Learned estimates of DFT results for real and hypothetical materials (not simulated directly)

When SrHf(BO$_3$)$_2$ in P$\bar{1}$ is calculated with ML-DD-RSH-CAM with spin-orbit coupling, the predicted band gap is 9.06 eV.

When a Fm$\bar{3}$m LaP (100)/P6$_{3}$mc CdS (10$\bar{1}$0) stack is calculated with ML-r²SCAN+rVV10 with HSE06 band edges, the valence offset (film less substrate) is 1.46 eV.